Machine-learning estimates, not calculations

Calculations on a single Fe atom replacing In in the first coordination shell of the K_In substitutional defect in CuAu-I ordered InGaAs2 (an ordered alloy) with ML-HSE06 (remark: shallow levels aren't counted) yield a transition level above valence band (-1/-2) of 0.46 eV.

With ML-estimated HSE06, we obtain for Ge at a site normally held by Al paired with one Co atom in an interstitial position at nearest-neighbour distance in 2H-AlN an energy released by the reaction Ge_Al(+1) + Co_i(+2) → Ge_Al–Co_i(+3) of -1.32 eV.

With ML-predicted r2SCAN, we obtain for S migration by the vacancy mechanism in ZnTe (F-43m) (zinc-blende, on Te's site, paired with a vacancy of Te, charge 0) an energy barrier for diffusion (excluding formation) of 1.93 eV.

With estimated DFT-HSE06, we obtain for a pair made of interstitial Li and interstitial vanadium in monoclinic HfO2 (#14) a binding energy (Li(i) (q = +1) + vanadium(i) (q = -1) -> (Li(i)–vanadium(i)) (q = 0), positive if bound) of 0.61 eV.